# Predictions of a model fitted to DFT for materials that may not exist

Task: estimate the ML-DFT-r2SCAN result for the (110) surface of Bi3FeMo2O12 (space group C2/c).
Answer: predicted Eg(surface) 2.49 eV